Estimated by a model fitted to DFT

With estimated r2SCAN+rVV10, we obtain for Si (111) (Fd-3m) on top of Na$_{3}$P (10-10) (P6$_{3}$/mmc) a work of separation of 1.48 J/m2.

Calculations on ScNi$_{2}$ (111) (Fd-3m) on top of MoP (0001) (P-6m2) with estimated r2SCAN+rVV10 yield a work of separation of 4.59 J/m2.

With estimated r2SCAN+rVV10, we obtain for BaMoO$_{4}$ (101) (I4$_{1}$/a) on top of RbAgO (110) (I4/mmm) a work of separation of 0.75 J/m2.

Calculations on ZrTe (11-20) (P-6m2) on top of TiSi$_{2}$ (021) (Cmcm) with estimated r2SCAN+rVV10 yield a work of separation of 1.63 J/m2.

Calculations on TbHg (100) (Pm-3m) on top of Be$_{2}$C (111) (Fm-3m) with estimated r2SCAN+rVV10 (remark: this method failed a lab check: work of separation) yield a work of separation of 1.68 J/m2.

With estimated r2SCAN+rVV10, we obtain for HfN (100) (Fm-3m) on top of Au (100) (Fm-3m) a work of separation of 2.49 J/m2.

With estimated r2SCAN+rVV10, we obtain for CuGaSe$_{2}$ (101) (I-42d) on top of Ar (100) (Fm-3m) a work of separation of 0.13 J/m2.

Calculations on Ti$_{3}$AlN (100) (Pm-3m) on top of BiOBr (001) (P4/nmm) with estimated r2SCAN+rVV10 (remark: this method failed a lab check: work of separation) yield a work of separation of 0.72 J/m2.